Learned estimates of DFT results for materials that may not exist (not calculations).

ML-r²SCAN run on crystalline Ti3MoC4/ZrO2 (remark: a learned potential made the glass) finished: unrelaxed work of separation = 1.53 J/m²
ML-r²SCAN run on VSi3 on amorphous HfO2 (remark: a learned potential made the glass) finished: unrelaxed work of separation = 1.73 J/m²
ML-r²SCAN run on Cr3Mo/ZrO2 (remark: a learned potential made the glass) finished: unrelaxed work of separation = 3.18 J/m²
ML-r²SCAN run on crystalline Hf3W on amorphous Al2O3 (remark: a learned potential made the glass) finished: unrelaxed work of separation = 4.05 J/m²
ML-r²SCAN run on Ba3Au/SiO2 (remark: a learned potential made the glass) finished: unrelaxed work of separation = 2.58 J/m²
ML-r²SCAN run on ZrRu/Al2O3, with 2 O/nm² at the interface (remark: a learned potential made the glass) finished: unrelaxed work of separation = 3.15 J/m²
ML-r²SCAN run on IrRh/ZrO2 (remark: a learned potential made the glass) finished: unrelaxed work of separation = 1.81 J/m²
ML-r²SCAN run on crystalline Mo3Pd/Al2O3 (remark: a learned potential made the glass) finished: unrelaxed work of separation = 2.12 J/m²
ML-r²SCAN run on crystalline Rh/Al2O3 (remark: a learned potential made the glass) finished: unrelaxed work of separation = 1.20 J/m²
ML-r²SCAN run on crystalline Sc on amorphous ZrO2 (remark: a learned potential made the glass) finished: unrelaxed work of separation = 5.22 J/m²
ML-r²SCAN run on Ti/SiO2 (remark: a learned potential made the glass) finished: unrelaxed work of separation = 3.48 J/m²
ML-r²SCAN run on crystalline AlOs/HfO2 (remark: a learned potential made the glass) finished: unrelaxed work of separation = 2.73 J/m²
ML-r²SCAN run on Sr3Mn/HfO2 (remark: a learned potential made the glass) finished: unrelaxed work of separation = 2.64 J/m²
ML-r²SCAN run on crystalline NiRu/ZrO2, with 2 O/nm² at the interface (remark: a learned potential made the glass) finished: unrelaxed work of separation = 2.02 J/m²
ML-r²SCAN run on crystalline TiPt/Al2O3 (remark: a learned potential made the glass) finished: unrelaxed work of separation = 3.21 J/m²
ML-r²SCAN run on largely disordered Ta3Tl/HfO2, with 4.5 O/nm² at the interface (remark: a learned potential made the glass) finished: unrelaxed work of separation = 2.99 J/m²
ML-r²SCAN run on crystalline RuAlN2/Al2O3, with 4.5 O/nm² at the interface (remark: a learned potential made the glass) finished: unrelaxed work of separation = 3.57 J/m²
ML-r²SCAN run on Sb3Ru/ZrO2, with 7 O/nm² at the interface (remark: a learned potential made the glass) finished: unrelaxed work of separation = 2.05 J/m²
ML-r²SCAN run on crystalline W3MoN4/HfO2 (remark: a learned potential made the glass) finished: unrelaxed work of separation = 1.74 J/m²
ML-r²SCAN run on WSn/Al2O3 (remark: a learned potential made the glass) finished: unrelaxed work of separation = 0.37 J/m²
ML-r²SCAN run on Co3W/HfO2, with 2 O/nm² at the interface (remark: a learned potential made the glass) finished: unrelaxed work of separation = 2.63 J/m²
ML-r²SCAN run on crystalline Ta3Pb on amorphous ZrO2 (remark: a learned potential made the glass) finished: unrelaxed work of separation = 2.58 J/m²
ML-r²SCAN run on MgGa/ZrO2 (remark: a learned potential made the glass) finished: unrelaxed work of separation = 1.94 J/m²
ML-r²SCAN run on largely disordered CrZr on amorphous HfSiO4 with 4.5 O/nm² between them (remark: a learned potential made the glass) finished: unrelaxed work of separation = 2.46 J/m²
ML-r²SCAN run on largely disordered YTi/ZrO2 (remark: a learned potential made the glass) finished: unrelaxed work of separation = 4.97 J/m²
ML-r²SCAN run on PbSn/Al2O3 (remark: a learned potential made the glass) finished: unrelaxed work of separation = 0.31 J/m²
ML-r²SCAN run on Pt3Pb/ZrO2 (remark: a learned potential made the glass) finished: unrelaxed work of separation = 0.74 J/m²
ML-r²SCAN run on IrZr/HfSiO4, with 7 O/nm² at the interface (remark: a learned potential made the glass) finished: unrelaxed work of separation = 2.28 J/m²
ML-r²SCAN run on Fe3Ru/Al2O3 (remark: a learned potential made the glass) finished: unrelaxed work of separation = 1.80 J/m²
ML-r²SCAN run on largely disordered ZrPt on amorphous HfO2 (remark: a learned potential made the glass) finished: unrelaxed work of separation = 3.84 J/m²
ML-r²SCAN run on crystalline MoWC2/ZrO2, with 7 O/nm² at the interface (remark: a learned potential made the glass) finished: unrelaxed work of separation = 2.77 J/m²
ML-r²SCAN run on IrTi/SiO2 (remark: a learned potential made the glass) finished: unrelaxed work of separation = 2.03 J/m²